Estimated by a model fitted to DFT

* baddeleyite-type HfO2, N substituting for O next to an extra Be atom between lattice sites: estimated HSE06 Fermi-level-dependent binding energy at the host's own trapped hole's level -1.65 eV